Learned estimates of DFT results for possibly hypothetical materials:

| Crystal | Space group | System | Functional | Remark | Result |
|---|---|---|---|---|---|
| a-Ta0.63Nb0.18Hf0.14Ga0.05O2.38 | - | - | ML-r2SCAN | a learned potential made the glass | static relative permittivity 18 |
| (001) In2Si2Se7 surface | C2/m, monoclinic | - | ML-r2SCAN | - | γ_surf 0.1 J m⁻² |
| intermetallic Ti5Ni4Ir | P4/mmm, tetragonal | - | ML-PBEsol + spin-orbit coupling | - | bulk resistivity at room temperature 48 μΩ cm |
| BaTiO3 | Pm-3m | O vacancy | an ML model of the study of a defect (r2SCAN, against HSE06's band edges) | further charges may be stable | ΔEf of the defect at midgap under optimal growth conditions for its formation -2.7 eV |